Learned estimates of DFT results for real and hypothetical materials (not first-principles results)

Within ML-r2SCAN + spin-orbit coupling, C14H9CuN6P in P-1 is found to have a spin-orbit-induced spin splitting in the conduction band of 0.0 meV.